Within an ML model of the study of a defect (r2SCAN, against HSE06's band edges), substitutional Pb on the Bi site (Pb_{Bi}) in bismutocolumbite (BiNbO₄) (remark: further charges may be stable) is found to have a defect's formation energy in mid-gap, under the growth that favours it of 0.3 eV. Within ML-r2SCAN with HSE06 band edges, substitutional O on the N site (O_{N}) in K₈Rb₁₆Te₃N₆ in I4₁md (in the growth that favours it most) (remark: further charges may be stable) is found to have a formation energy with Fermi level in mid gap of 0.4 eV. Within ML-r2SCAN+rVV10 with HSE06 band edges, the Er vacancy (V_{Er}) in Rb₇Er₆IrS₁₄ in R3̄ (in the growth that favours it most) (remark: further charges may be stable) is found to have a formation energy with Fermi level in mid gap of 1.2 eV. Substitutional As on the Ge site (As_{Ge}) in GeSe₂ in P2₁/c (in the growth that favours it most) was studied in ML-r2SCAN+rVV10 with HSE06 band edges (remark: further charges may be stable), where its formation energy with Fermi level in mid gap equals 0.8 eV.